Neural-network predictions for possibly hypothetical materials (not calculations).

Formula, Symmetry, Method, Shear modulus G [GPa]
Mg6LuKS8, Fm-3m, ML-r2SCAN, 44
BaMg4S5, R-3c, ML-r2SCAN+rVV10, 38